Estimates, from a fitted model

For each compound: ML-estimated fundamental gap [electron volts]; ML-estimated high-frequency permittivity; ML-estimated highest zone-center phonon frequency [cm⁻¹]; ML-estimated thermal conductivity [W m⁻¹ K⁻¹]
Zn0.94Ni0.06SnSb2 is 0.37, 18, 214, 2.68
AlCsGe2S10Sn2 is 2.7, 5.0, 507, 0.76
Pb0.67Gd0.2024Pr0.0176TiO3 is 3.5, 5.9, 803, 1.50
BC2H6TeCl3 is 3.1, 3.1, 3294, 1.22
CoMoO6Sm2 (P21/c) is 0.65, 5.3, 672, 2.51
TlAs3SrS6 is 2.0, 6.9, 385, 0.63
Ga2Nb2O19Sr4Tc2 is 2.8, 3.9, 947, 1.30
As2MgSn is 1.1, 9, 300, 5.6
Al0.7B0.3N is 5.9, 4.2, 991, 19.9
CsCu is 2.4, 5.4, 169, 4.07
NiP2S8Zr is 1.7, 6.5, 589, 3.14
CdO6Pr is 3.2, 3.7, 915, 1.91
Rb2Si3Te8Zn is 1.7, 6.4, 446, 0.71
AuC3ClH6N2S is 3.1, 3.4, 3285, 1.42
Ga2GeNa2Se6 is 2.6, 5.2, 320, 1.00
Rb1.9K0.1CdSe2O6 is 4.8, 3.0, 785, 1.08